Output of a DFT surrogate for real and hypothetical materials

* Al₂Ca₃P₄ (C2/c), Si(Al) center: ML-HSE06 (remark: further charges may be stable) (0/−) defect level above the top of the valence band 1.82 eV
* Sn₃In₄O₁₂ (P-1), Hᵢ center: an ML model of the study of a defect (r²SCAN, against HSE06's band edges) (remark: further charges may be stable) defect formation energy E_f (EF at midgap, most favorable chemical potentials) -0.87 eV